Surrogate-model predictions

* tetragonal Mo₃B₂(110) grown on TaN(10-11) [P-6m2]: estimated r2SCAN+rVV10 work of separation W_sep 4.54 J/m²
* tetragonal Mo₅Si₃(110) grown on SiO₂(001) [P4₁2₁2]: estimated r2SCAN+rVV10 (remark: this method failed a lab check: work of separation) work of separation W_sep 2.23 J/m²